- Mg1 P2 Sr2 [#36], V_P defect, in the growth regime where the defect forms most readily: ML-r2SCAN+rVV10 with HSE06 band edges (remark: further charges may be stable) formation energy ΔEf with the Fermi level at the center of the bandgap 0.61 eV
- β-TlB3O5, N_O defect: an ML model of the study of a defect (r2SCAN, against HSE06's band edges) (remark: further charges may be stable) defect formation energy E_f (EF at midgap, most favorable chemical potentials) 2.04 eV
- Mn2 N4 W1 Zn1 [#31], Zn_Mn defect, in the growth regime where the defect forms most readily: ML-r2SCAN with HSE06 band edges (remark: further charges may be stable) formation energy ΔEf with the Fermi level at the center of the bandgap 0.30 eV
- Cd3(PO4)2 [P21/c], Sb on P's site, in the growth that favours it most: ML-r2SCAN with HSE06 band edges (remark: further charges may be stable) formation energy ΔEf with the Fermi level at the center of the bandgap 1.42 eV
- BaZr2TeO8 [Cmmm], Zr on Ba's site, in the growth that favours it most: ML-r2SCAN with HSE06 band edges (remark: further charges may be stable) formation energy ΔEf with the Fermi level at the center of the bandgap 1.77 eV
- Ba1 Cu1 S3 Sc1 [#63], K_Ba defect, in the growth regime where the defect forms most readily: ML-r2SCAN with HSE06 band edges (remark: further charges may be stable) formation energy ΔEf with the Fermi level at the center of the bandgap -0.52 eV
- B6 Hf1 O18 Sr7 [#148], H_i defect, in the growth regime where the defect forms most readily: ML-r2SCAN with HSE06 band edges (remark: further charges may be stable) formation energy ΔEf with the Fermi level at the center of the bandgap 1.40 eV
- Mg2 S1 Te1 [#8], V_Te defect, in the growth regime where the defect forms most readily: ML-r2SCAN with HSE06 band edges (remark: further charges may be stable) formation energy ΔEf with the Fermi level at the center of the bandgap 1.63 eV
- Bi2 Mo1 O6 [#41], I_i defect: an ML model of the study of a defect (r2SCAN, against HSE06's band edges, with one trapped carrier's self-interaction removed) (remark: further charges may be stable) defect formation energy E_f (EF at midgap, most favorable chemical potentials) 4.18 eV
- BaZr(BO3)2 [R-3c], Si on B's site, in the growth that favours it most: ML-r2SCAN with HSE06 band edges (remark: further charges may be stable) formation energy ΔEf with the Fermi level at the center of the bandgap 1.37 eV
- KNaLiP7 [P212121], interstitial Fe: an ML model of the study of a defect (r2SCAN, against HSE06's band edges) (remark: further charges may be stable) defect formation energy E_f (EF at midgap, most favorable chemical potentials) 2.69 eV
- Cu3 Nb1 O2 Se2 [#35], V_Cu defect, in the growth regime where the defect forms most readily: ML-r2SCAN with HSE06 band edges (remark: further charges may be stable) formation energy ΔEf with the Fermi level at the center of the bandgap -0.10 eV
- Sn5Si11 [P1], In on Sn's site, in the growth that favours it most: ML-r2SCAN with HSE06 band edges (remark: further charges may be stable) formation energy ΔEf with the Fermi level at the center of the bandgap 0.30 eV
- BeGeN2 [Pna21], interstitial Au: an ML model of the study of a defect (r2SCAN, against HSE06's band edges) (remark: further charges may be stable) defect formation energy E_f (EF at midgap, most favorable chemical potentials) 8.38 eV
- CaAgSbTe3 [P21/m], Na on Ca's site, in the growth that favours it most: ML-r2SCAN+rVV10 with HSE06 band edges (remark: further charges may be stable) formation energy ΔEf with the Fermi level at the center of the bandgap -0.38 eV
- Ag2 S3 Te1 [#9], H_i defect: an ML model of the study of a defect (r2SCAN, against HSE06's band edges) (remark: further charges may be stable) defect formation energy E_f (EF at midgap, most favorable chemical potentials) 1.14 eV
- Ba1 O6 Sb2 [#162], Sn_Sb defect, in the growth regime where the defect forms most readily: ML-r2SCAN with HSE06 band edges (remark: further charges may be stable) formation energy ΔEf with the Fermi level at the center of the bandgap 1.24 eV
- Cd2 Ga1 In1 Se2 Te2 [#5], V_Se defect, in the growth regime where the defect forms most readily: ML-r2SCAN+rVV10 with HSE06 band edges (remark: further charges may be stable) formation energy ΔEf with the Fermi level at the center of the bandgap 1.54 eV
- Ba2 Hf1 O6 Ti1 [#99], Cu_Hf defect, in the growth regime where the defect forms most readily: ML-r2SCAN with HSE06 band edges (remark: further charges may be stable) formation energy ΔEf with the Fermi level at the center of the bandgap 0.59 eV
- Ga1 Mg2 N4 Sb1 [#31], H_i defect, in the growth regime where the defect forms most readily: ML-r2SCAN with HSE06 band edges (remark: further charges may be stable) formation energy ΔEf with the Fermi level at the center of the bandgap 0.57 eV
- O5 Ti1 Y2 [#62], H_i defect: an ML model of the study of a defect (r2SCAN, against HSE06's band edges, with one trapped carrier's self-interaction removed) (remark: further charges may be stable) defect formation energy E_f (EF at midgap, most favorable chemical potentials) 0.63 eV
- Ca5SeS4 [C2/m], Al on Ca's site, in the growth that favours it most: ML-r2SCAN with HSE06 band edges (remark: further charges may be stable) formation energy ΔEf with the Fermi level at the center of the bandgap 0.58 eV
- Bi2 Hg2 Se5 [#59], Fe_i defect: an ML model of the study of a defect (r2SCAN+rVV10, against HSE06's band edges) (remark: further charges may be stable) defect formation energy E_f (EF at midgap, most favorable chemical potentials) 0.67 eV
- Ca1 Mg1 O7 P2 [#2], Al_Mg defect, in the growth regime where the defect forms most readily: ML-r2SCAN with HSE06 band edges (remark: further charges may be stable) formation energy ΔEf with the Fermi level at the center of the bandgap 0.53 eV